Estimated by a model fitted to DFT

We ran estimated r2SCAN+rVV10 on P42/mnm CoGa3(111) on F-43m InAs(111)A (remark: this method failed a lab check: work of separation) and found that its work of interfacial separation is 1.68 J m-2.

When TiSe2(0001) [P-3m1] deposited on V6C5(0001) [P3112] is calculated with estimated r2SCAN+rVV10, the work of interfacial separation is 0.72 J m-2.

When BaS3(001) [P-421m] deposited on Y2Ti2O7(100) [Fd-3m] is calculated with estimated r2SCAN+rVV10, the work of interfacial separation is 0.91 J m-2.

We ran estimated r2SCAN+rVV10 on P63/mmc Ti(10-10) on Pm-3m RbCaF3(100) (remark: this method failed a lab check: work of separation) and found that its work of interfacial separation is 1.45 J m-2.